Output of a DFT surrogate for materials that may not exist

ML-DFT (r2SCAN) run on Al₂Hg₁₅N₃Sc₂ (space group R3̄m) finished: tensile modulus = 37.3 GPa
ML-DFT (r2SCAN) run on Ba2SbRhO6 (space group R-3) finished: tensile modulus = 193 GPa